To the reader: each result here is what a machine-learned model estimates the named functional would give, not a calculation or measurement. Some random noise has been added.

For a complex of the Ta_i defect and the N-on-O substitution at nearest-neighbour separation in In2O3, we find the estimated HSE06 defect-pair binding energy (all species neutral, positive for attraction) to be 3.82 eV.
The estimated r2SCAN number for the relaxed work of separation (cost per unit area of detaching the film, with the impurity on the more favourable face) of the Nb(110)/BaO-ended BaTiO3(001) (cubic perovskite structure) interface after the addition of 9.5e14 atoms/cm² of N (remark: not checked against measurements) is about 0.79 J/m2.
Estimated r2SCAN+rVV10 predicts the relaxed work of separation (impurity left on the energetically preferred surface) for Rh(111) on orthorhombic perovskite-type LaScO3(001) with S impurities at 9.7e14 cm⁻² where the two meet (remark: this method failed a lab check: a work of adhesion's change between two substrates) to be 0.4 J/m².
The table lists the estimated r2SCAN interfacial segregation energy (energy at the preferred interface site, taking the semiconductor interior as zero) for the Ni_i defect sitting between the amorphous Sc0.9Al0.1O1.5 film and the Si(001) surface (remark: an idealized interface; a learned potential made the glass) as about -0.2 eV.
Density functional theory with estimated r2SCAN puts the interfacial work of separation for Ag(111) on matlockite-type LaOBr(001) with 3.5 atoms of Cl per square nanometre trapped beneath the film (remark: not checked against measurements) at 0.23 J/m².
The stepwise interstitial binding energy that estimated HSE06 assigns to interstitial W attached to a vacant site bordered by one Bi in substitutional positions in germanium (remark: all defects neutral) is about 2.4 eV.
The value we adopt for the estimated r2SCAN segregation energy of the N_Ge substitutional defect at the interface of Yb3Ge5 on Ge(001) (remark: an idealized interface) is -2.16 eV.
For the segregation energy per atom (most stable interface position minus a position inside the semiconductor) of Ga occupying one Ge site at an interface site in the Ir/Ge(001) stack (remark: an idealized interface), estimated r2SCAN yields about -0.35 eV.
Result for Mg on a host lattice site at the interface of Pt on Si(111) (remark: an idealized interface), estimated r2SCAN level, interface segregation energy (referenced to the dopant inside the semiconductor, negative if the best interface site attracts it): -4.8 eV.
In the case of substitutional Cu on the Ca site paired with the S_F substitutional defect at nearest-neighbour distance in CaF2 (Fm-3m), the neutral binding energy (referenced to the two isolated neutral defects, positive if pairing is favoured) from estimated HSE06 is 2.9 eV.
Note that the estimated HSE06 binding energy (energy released when two neutral defects form a neutral pair) for the nearest-neighbour configuration of Ca on the Si sublattice and the Na interstitial in silicon is about 1.8 eV.
If estimated HSE06 is used for a defect pair in CdTe with Sr on the Cd sublattice next to a vacancy left by a missing Cd atom, the resulting binding energy (drop in energy from two distant neutral defects to one neutral pair) is 0.19 eV.
The predicted work of adhesion (energy per area to part the interface into relaxed surfaces, leaving the impurity where the energy is lower) for a film of Rh(001) on IrO2(100) (rutile structure) with 4.7e14 atoms/cm² of H at the interface (remark: not checked against measurements), using estimated r2SCAN, is 2.17 J/m2.
Our estimated HSE06 estimate of the neutral complex binding energy for an interstitial Co atom immediately neighbouring La occupying one B site in BAs is 0.77 eV.
For the association energy (energy released on pairing, with all species neutral) of substitutional Li with Y substituting for Ge as its nearest neighbour in Ge (Fd-3m), estimated HSE06 yields 2.95 eV.
Estimated HSE06 predicts the trap binding energy (last interstitial only, all species neutral, positive if trapped) for the complex formed when one Hf atom in an interstitial position joins a vacancy decorated with four P on adjacent substitutional sites in germanium to be 2.90 eV.
The estimated HSE06 number for the pair binding strength (energy by which the neutral pair lies below its separate neutral constituents) of the Bi_Ge substitutional defect adjacent to one S atom in an interstitial position in Ge (Fd-3m) is 1.1 eV.
